These calculated values have been blurred a little, so none is exact

- m-hafnium dioxide, Li_i–In_Hf pair: approximate HSE transition level above valence band (+1/0) 0.14 eV